Estimates, from a fitted model

# ML-estimated electron work function [eV]; ML-estimated atomic volume [Å³]; ML-estimated modulus of elasticity [gigapascals]
CLi5N2AlBr3: 4.29 17.46 38.3
P0.9958S0.0042: 4.25 20.0 47.9
TiSiC2: 4.17 11.39 249
PrB5.57O0.3: 3.10 10.06 296
VBiS4: 4.98 21.7 47.0
Ce2As2Se9: 4.79 27.1 39.8
NiBa2N2: 2.24 21.7 63
As2Te2S: 5.09 26.1 51